Estimates, from a fitted model

# ML-estimated Young's modulus [GPa]
Ti₀.₈₈W₀.₁₂C: 485
Mn₂Ge: 136
Mn₂NdGe₂: 138
Ti₀.₈₇V₀.₁₃Co: 171
Ir0.87Co0.13O2: 241
Ti₂AlC₀.₃₂N₀.₆₈: 291
W₂VO: 270
Ta₀.₆Nb₀.₄B₂: 541
Ti₀.₆₇W₀.₃₃C: 522
ZrCoP: 291
Cr₄NbO₄Sb: 161
C0.994Nb0.25Ta0.75: 502
Ce₂Nb₁₇: 89
Ge₀.₉₃Sn₀.₀₇: 106
Zn₁₂₆Si₁₃ [P6₃/mmc]: 98
ZrC₀.₉₃₁₂N₀.₀₂₈₈: 406